Crystal & Space group & System & Functional & Remark & Result \\
\hline
As2Cs2NaY & Ibam & - & ML-r²SCAN+rVV10 & - & electron mass (along c) 0.45 m_e \\
V2Pt3S8 & Pbam & - & ML-DFT-r2SCAN & - & estimated least direct gap slope with log volume 1.25 eV \\
Cu3NpRbS6Ti & P4mm & - & ML-DFT-r2SCAN & - & estimated least direct gap 0.68 eV \\
Cl9O3Ru4 & P1 & - & ML-DFT-r2SCAN & - & elastic constant (C44) 20.7 GPa \\
VRe5P4 & P4/m & - & ML-DFT-r2SCAN & - & colour CIELAB (L*) 77.2 \\
As4AuLa2Ni3 & P-4m2 & - & ML-DFT-r2SCAN & - & colour CIELAB (L*) 75.1 \\
AuCo4Fe2Ga & P4/mmm & - & ML-DFT-r2SCAN & - & elastic constant (C13) 156 GPa \\
BeSb4Sn2Zn & I-4 & Ni-on-Sn substitution (Ni_Sn) & ML-r²SCAN+rVV10 with HSE06 band edges & further charges may be stable & transition level below conduction band (0/-1) 0.45 eV \\